Estimates from a network trained on simulations for real and hypothetical materials (not first-principles results)

compound  symmetry  functional  mean-field transition temperature T_MF [K]
CdLa2VN6  P21/c  ML-r²SCAN+U  29